ML-r²SCAN+rVV10 gives cubic rubidium fluoride (100)/cubic iron rhodium (110) (remark: this method failed a lab check) an interface separation energy of 0.6 J m⁻².

ML-r²SCAN+rVV10 gives cubic ZrIr3(100)/rhombohedral germanium telluride (11-20) (remark: this method failed a lab check) an interface separation energy of 3.4 J m⁻².